Approximate values from a learned model (not first-principles results).

Crystal & Functional & Remark & n-SBH [eV] \\
\hline
NbTe₂–InGaAs₂(001) interface & ML-r²SCAN with HSE06 band edges & this method failed a lab check & 0.07 \\